Provenance: each value below was estimated by a machine-learned model emulating the named method, and none was calculated or measured. Some random noise has been added.

Turning to the nearest-neighbour configuration of a vacancy left by a missing Si atom and Ag at a site normally held by Si in SiGe, ordered as zinc blende (the real alloy is random), the ML-predicted HSE06 neutral complex binding energy amounts to 1.6 eV.
The entry for the Re_Al substitutional defect as a nearest neighbour of the As vacancy in zinc-blende AlAs (remark: all defects neutral) records the ML-predicted HSE06 defect-defect binding energy as 0.7 eV.
The ML-predicted r2SCAN work of separation (relaxed, with the impurity staying on whichever surface gives the lower energy) for Sb(0001)/V-ended SrVO3(001) (cubic perovskite structure) with N at a coverage of 0.50 ML between film and substrate (remark: not checked against measurements) is 0.5 J/m2.
Using ML-predicted r2SCAN, we find that the film-substrate work of separation (including relaxation, with the impurity remaining on the surface where it is more stable) for the Cr(110)/X2 oxyorthosilicate-type Y2SiO5(001) boundary decorated with an amount of Mg equivalent to 0.67 ML (remark: not checked against measurements) is 0.92 J/m².
ML-predicted HSE06 defect-defect binding energy for the 1NN complex of substitutional Be on the Si site with Mg on the Ge sublattice in SiGe, ordered as zinc blende (the real alloy is random) (remark: all defects neutral): about 1.28 eV.
